Task: estimate the ML-r²SCAN with HSE06 band edges result for Sr on Ag's site in RbAg3S2 (space group C2/m) (in the growth that favours it most) (remark: further charges may be stable).
Answer: formation energy (EF = Eg/2) 1.11 eV

Q: What does ML-r²SCAN with HSE06 band edges give for zirconium substituting for niobium in monoclinic NbGaCa₄O₈ (space group P2₁/c) (under the most favorable growth conditions for the defect) (remark: further charges may be stable)?
A: The formation energy (EF = Eg/2) is -0.62 eV.

Task: estimate the ML model of the study of a defect (r²SCAN, against HSE06's band edges) result for interstitial H in SbGa2AlO6 (space group C2/c) (remark: further charges may be stable).
Answer: formation energy of the defect with the Fermi level at mid-gap, under growth conditions that favour it 0.96 eV

Q: What does ML-r²SCAN+rVV10 with HSE06 band edges give for vanadium substituting for tungsten in hexagonal WSe₂ (space group P6₃/mmc) (under the most favorable growth conditions for the defect) (remark: further charges may be stable)?
A: The formation energy (EF = Eg/2) is -0.19 eV.

Q: What does ML-r²SCAN with HSE06 band edges give for magnesium substituting for copper in orthorhombic CuHoS₂ (space group Pnma) (under the most favorable growth conditions for the defect) (remark: further charges may be stable)?
A: The formation energy (EF = Eg/2) is 1.11 eV.

Task: estimate the ML model of the study of a defect (r²SCAN, against HSE06's band edges) result for an interstitial hydrogen atom in enargite-type Cu₃PSe₄ (remark: further charges may be stable).
Answer: formation energy of the defect with the Fermi level at mid-gap, under growth conditions that favour it 1.68 eV

Q: What does ML-r²SCAN with HSE06 band edges give for an oxygen monovacancy in monoclinic PdSr₂O₄ (space group C2/m) (under the most favorable growth conditions for the defect) (remark: further charges may be stable)?
A: The formation energy (EF = Eg/2) is 1.04 eV.

Q: What does ML-r²SCAN with HSE06 band edges give for Ba vacancy in BaAg2SnS4 (space group I222) (in the growth that favours it most) (remark: further charges may be stable)?
A: The formation energy (EF = Eg/2) is -0.30 eV.

Task: estimate the ML-r²SCAN with HSE06 band edges result for a lanthanum monovacancy in rhombohedral GaLaCa₃Sb₄ (space group R3c) (under the most favorable growth conditions for the defect) (remark: further charges may be stable).
Answer: formation energy (EF = Eg/2) 2.02 eV

Task: estimate the ML-r²SCAN with HSE06 band edges result for magnesium substituting for gallium in rhombohedral Ga₃O₇P (space group R3m) (under the most favorable growth conditions for the defect) (remark: further charges may be stable).
Answer: formation energy (EF = Eg/2) 0.96 eV

Q: What does ML-r²SCAN+rVV10 with HSE06 band edges give for rubidium substituting for cadmium in orthorhombic Cd₃HgSe₄ (space group Pmn2₁) (under the most favorable growth conditions for the defect) (remark: further charges may be stable)?
A: The formation energy (EF = Eg/2) is 1.77 eV.

Q: What does an ML model of the study of a defect (r²SCAN+rVV10, against HSE06's band edges) give for interstitial H in PbBr2 (space group Pnma) (remark: further charges may be stable)?
A: The formation energy of the defect with the Fermi level at mid-gap, under growth conditions that favour it is 1.71 eV.